Fe₂Ru₄Si₃Y₁₅ (space group P4/mmm, no. 123)
functional: ML-r2SCAN
formation enthalpy with spin-orbit coupling: -0.36 eV atom⁻¹